1. CrAlLi2O4 [Pnnm, #58]: ML-hybrid DFT (HSE06) predicted band gap 5.4 eV
2. In5Zr9Th6H10 [P3m1, #156]: ML-DFT (r2SCAN) shear modulus 47 GPa